Calculated results with some random noise added

β-Ga2O3, pair made of a F dopant on an O site and a F dopant on an O site; approximate HSE06; E_b (F_O^• + F_O^• -> (F_O-F_O)^••, energy cost of separating the pair): -0.37 eV
zinc-blende GaAs [F-43m], Sn on Ga's site next to Zn on Ga's site; approximate HSE06; E_b (neutral pair from neutral constituents, energy cost of separating the pair): 1.84 eV
rhombohedral LaAlO3, pair made of a N dopant on an O site and H at an interstitial site; approximate HSE06 (remark: the host may rearrange around N_O–H_i(+2)); E_b (N_O^• + H_i^• -> (N_O-H_i)^••, energy cost of separating the pair): 0.81 eV
monoclinic HfO2, pair made of a Ca dopant on a Hf site and a Ta dopant on a Hf site; approximate HSE06; E_b (Ca_Hf′′ + Ta_Hf^× -> (Ca_Hf-Ta_Hf)′′, energy cost of separating the pair): 0.37 eV